Machine-learning estimates for real and hypothetical materials (not calculations)

compound, symmetry, system, method, remark, result
BePoB₂O₆, No. 148, -, ML-r2SCAN, -, non-SOC r2SCAN band gap 4.00 eV
CaGe10Te6Se11, I-43m, -, ML-r2SCAN+rVV10, -, Pugh's ductility index (B/G) 2.73
MnCo3Ga2, P4/nmm, -, ML-r2SCAN, -, DOS spin polarization at EF 6 %
GaZn₂CuTe₄, No. 121, -, ML-r2SCAN, -, phonon free energy at 200 K -8.0 meV/atom
Ba3ZrCe2O9, C2, -, ML-r2SCAN+U shifted to the HSE06 gap, -, long-wavelength index of refraction 2.05
VMn2Al5, I4/mmm, -, ML-r2SCAN, -, λ × ρ0 20.6 ×10⁻¹⁶ Ω m²
tetragonal AlGaAs₂(100) [zincblende (110)] covered by orthorhombic La₃TaO₇(001), -, -, ML-r2SCAN+rVV10 with HSE06 band edges, -, conduction-band offset (film minus the substrate) 0.34 eV
Sr₆YAlBi₆O₁₈, No. 148, at 300 K, ML-r2SCAN, -, median lifetime of the phonons responsible for heat conduction 8.3 ps
Sr12Bi9Sb3As2S9, Cmcm, -, ML-r2SCAN + spin-orbit coupling, -, band gap Eg including spin-orbit coupling (r2SCAN) 0.18 eV
In₂AgAsS₂, No. 119, "interstitial hydrogen atom, in the growth that favours it most", ML-r2SCAN+rVV10 with HSE06 band edges, further charges may be stable, formation energy at the VBM for charge state -1 2.81 eV
Sr2LaBiO6, P21/c, -, ML-r2SCAN+rVV10, -, electron effective mass for density of states calculations 0.79 m0
Ca3Ge7Al2, R-3m, -, ML-r2SCAN, -, absorptive part of the interband relative permittivity at 1.25 eV 24.9